Machine-learning estimates for materials that may not exist (not first-principles results):

[ML-LDA] orthorhombic Rh4Si (1 3 1) surface in Cmmm: E_surf = 2.35 J/m²
[ML-r2SCAN] hexagonal Ag2InGa2 in P63/mmc (remark: without LO-TO splitting): ω_max(Γ) = 193 cm⁻¹
[ML-r²SCANh] tetragonal CaMg3GeN4 in I41/a (remark: without LO-TO splitting): ω_max(Γ) = 788 cm⁻¹
[ML-r2SCAN] In2O3-doped MgO glass (15.6 mol% In2O3) (remark: a learned potential made the glass): dielectric constant κ (static) = 11.9
[ML-r²SCAN+rVV10] BL BI3 (remark: this method failed a lab check): W_sep = 0.177 J/m²
[ML-HSE06] monoclinic PuTl2OsBr3Cl6 in C2/c: estimated Eg = 1.55 eV
[ML-r2SCAN] Hf5Si3 deposited on Si (110), with segregated Zn: interfacial energy γ = 0.94 J/m²
[ML-r2SCAN] Si0.43Sr0.33Sc0.24O1.09N0.31 glass (remark: a learned potential made the glass): estimated band gap (tail states included) = 3.25 eV
[ML-r2SCAN] monoclinic Al8Zn2Ir4RhAu in C2: estimated Eg = 0.00 eV
[ML-HSE06+SOC] InxGa1−xAs (x = 0.25)/In0.875Ga0.125As0.1875P0.8125 heterostructure, pseudomorphic on InP(001) (remark: this method failed a lab check): conduction band offset ΔEc (positive if lower in In0.25Ga0.75As) = 0.18 eV
[ML-HSE06] orthorhombic strontium tellurate (SrTeO4) in Pbcn: ε_inf = 3.01
[ML-r²SCAN with HSE06 band edges] tetragonal Ga2AsP in P-4m2, phosphorus-on-arsenic antisite defect, in the growth limit that most favours this defect (remark: further charges may be stable): defect formation energy with EF halfway between the VBM and CBM = -0.01 eV
[ML-RPBE] tetragonal YSc2Ni9GeH9 (1 1 0) surface in I4mm: RPBE adsorption energy of O = -0.94 eV
[ML-HSE06] orthorhombic Dy2TeSe2 in Pnma, selenium interstitial (remark: further charges may be stable; 4f levels left out): (1+/0) CTL above the VBM = 0.15 eV
[ML-r2SCAN] Zr2Co3Ir in R-3m: estimated Eg = 0.00 eV
[ML-r²SCAN+rVV10] tetragonal K3Ta3ZnHg3S10 (1 0 0) surface in I-42m: E_vac − E_VBM = 5.23 eV